Predictions of a model fitted to DFT for real and hypothetical materials (not simulated directly).

Q: What does ML-r2SCAN with spin–orbit coupling give for Ge12H10BrCuN6 (P-1)?
A: The conduction-band spin-splitting constant α is 0.0000 eV Å.

Task: estimate the ML-r2SCAN+rVV10 result for triclinic C<sub>20</sub>H<sub>10</sub>O<sub>4</sub> (P-1, #2).
Answer: m<sub>dh</sub>* 6.4 m0

Task: estimate the ML-r2SCAN result for monoclinic TaTi<sub>3</sub>Ni<sub>9</sub>B<sub>7</sub>W<sub>7</sub> (Cm, #8).
Answer: formation energy with SOC -0.42 eV atom⁻¹

Task: estimate the ML-r2SCAN+rVV10 result for DyAl2PBr6 (Cm) (remark: 4f levels left out).
Answer: estimated direct gap E<sub>g</sub>,dir with spin-orbit coupling included 2.99 eV

Q: What does ML-r2SCAN give for monoclinic SrZr<sub>11</sub>Pd (C2/m, #12)?
A: The imaginary part of the interband dielectric function at 3 eV is 13.8.

Q: What does ML-r2SCAN+U shifted to the HSE06 gap give for orthorhombic MnFeMoO<sub>4</sub> (Imma, #74)?
A: The optical birefringence (λ → ∞) is 0.096.

Q: What does ML-r2SCAN give for tetragonal FrSi<sub>2</sub>BO<sub>6</sub> (I4<sub>1</sub>/acd, #142)?
A: The energy spacing of the two uppermost valence bands is 0.001 eV.

Q: What does ML-r2SCAN+U+rVV10 shifted to the HSE06 gap give for monoclinic RbPbMnCl<sub>5</sub> (C2/c, #15)?
A: The 589 nm birefringence is 0.041.

Task: estimate the ML-HSE06 result for NaTlS2 (R-3c).
Answer: estimated min. direct gap 1.79 eV

Task: estimate the ML-r2SCAN+rVV10 shifted to the HSE06 gap result for monoclinic Rb<sub>2</sub>TlYCl<sub>6</sub> (P2<sub>1</sub>/c, #14).
Answer: real part of the complex refractive index at 589 nm 1.75

Q: What does ML-r2SCAN give for tetragonal TaV<sub>2</sub>Nb<sub>2</sub>Sc<sub>10</sub> (I4/mmm, #139)?
A: The imaginary part of the interband dielectric function at 1 eV is 35.7.

Q: What does ML-r2SCAN give for hexagonal Y<sub>3</sub>AuAl<sub>3</sub>Er<sub>2</sub> (P-62m, #189)?
A: The reflectance at the dip is 44.2 %.